Estimated by a model fitted to DFT

[estimated r2SCAN+rVV10] Pm-3m Ni3Ge(100) with a P6_422 TaSi2(10-11) overlayer: work of separation = 5.46 J/m²
[estimated r2SCAN+rVV10] Im-3m W(111) with a P2_13 PdGa(111) overlayer: work of separation = 4.16 J/m²